Estimates, from a fitted model

Columns: ML-estimated Debye temperature [kelvin]; ML-estimated bulk modulus [GPa]; ML-estimated coefficient of linear thermal expansion [ppm/K]; ML-estimated total thermal conductivity [W/(cm K)]; ML-estimated volume per atom V₀ [Å^3]
SrAg2GeSe4: 176 40.6 15.5 0.0051 25.3
MnSi₀.₈Ge₀.₂ [#198]: 599 154 12.9 0.056 12.28
Cd₂Bi₂YSe₂S₄: 212 49.9 13.4 0.0060 24.8
NaEuAs: 237 36.8 21.6 0.020 27.1
Pr0.189Ce3Ni1.701Ag7: 180 73 16.0 0.14 20.6
S₂PtIn: 224 81 8.6 0.11 20.5
Re₃Tm₂Ge₂: 277 162 9.1 0.053 17.90
BiCdK: 144 22.0 26.5 0.013 34.8